All results below come from a machine-learned surrogate that estimates what the named method would give; none is a calculation or measurement. Some random noise has been added.

In ML-HSE06, the pair dissociation energy (energy needed to split the neutral pair into isolated neutral defects) associated with TiO2 (P42/mnm) containing substitutional C on the O site and substitutional Cl on the O site as nearest neighbours is 1.61 eV.
For one Bi atom in place of a host As atom and an extra Ta atom between lattice sites in adjacent positions in the AlAs lattice, ML-HSE06 gives the neutral binding energy (referenced to the two isolated neutral defects, positive if pairing is favoured) as about 0.8 eV.
For one O atom in place of a host Mo atom and a single B adatom side by side in monolayer MoTe2, ML-HSE06 gives the pair dissociation energy (energy needed to split the neutral pair into isolated neutral defects) as about 1.9 eV.
For reference, the ML-HSE06 pairing energy (isolated neutral defects minus neutral pair, positive if bound) for Li at an interstitial site next to the V_Si defect in Si3N4 is 6.2 eV.
ML-HSE06 | the defect formed when a vacant P site captures one Mo atom in an interstitial position in GaP | neutral binding energy (referenced to the two isolated neutral defects, positive if pairing is favoured) | 2.61 eV
The ML-HSE06 data give the pair stabilization energy (energy saved by combining two neutral defects into a neutral complex) for the 1NN complex of Sb at a site normally held by W with one Al atom in place of a host W atom in WSe2 (P63/mmc) as 0.3 eV.
